# Machine-learning estimates for materials that may not exist

Bi3GaSn2S8 (space group C2/m) | ML-r2SCAN+rVV10 and r2SCAN | polaron-renormalised hole mass 0.85 mₑ